Estimates, from a fitted model

Columns: ML-estimated thermal conductivity κ [W m⁻¹ K⁻¹]; ML-estimated volume per atom [Å³]; ML-estimated formation enthalpy [eV/atom]
Br1 H2 Lu1: 4.14 15.26 -1.1
CaMo0.01W0.99O4: 3.32 12.94 -2.8
DyAgIn: 17.5 22.8 -0.49
As1 Hf1 Pd1: 5.2 16.62 -0.9
Ag2 I6 W1 (No. 225): 0.73 34.2 -0.25
Er2 O21 Sc2 Si6 Yb2: 4.13 12.30 -3.5
CrB₁.₄₇₇₅Al₀.₄₉₂₅: 13.1 8.90 -0.41
Ge1 Mg1 P2: 21.5 21.9 -0.41